These calculated values have been blurred a little, so none is exact.

Density functional theory with approximate hybrid DFT (HSE06) puts the binding energy (positive if they attract) (between neutral defects) for a phosphorus-for-selenium substitution paired with a chlorine-for-selenium substitution in 2H-WSe2 (P63/mmc) at about 2.04 eV.
Question: For substitutional P on the As site at the Al0.25Ga0.75As/GaAs(001) interface (1.56×10¹⁴/cm²), what is the shift of the band offsets (Al0.25Ga0.75As less GaAs) in approximate DFT (r2SCAN)? Answer: about 0.04 eV.
Property: energy relative to the main interface site (in place of Si, in the interior of Si0.5Ge0.5); system: Mg in place of Ge or Si at the interface of Si0.5Ge0.5 on Si(001) (1.69×10¹⁴ per cm²) (remark: the alloy is an ordered stand-in); approximate DFT (r2SCAN) value: about -0.1 eV.
The short answer is that the approximate DFT (r2SCAN) segregation energy (from the interior of Ge) for C replacing Ge or Si at the interface between Ge and the Si(001) substrate (1.69×10¹⁴/cm²) is about -0.5 eV.
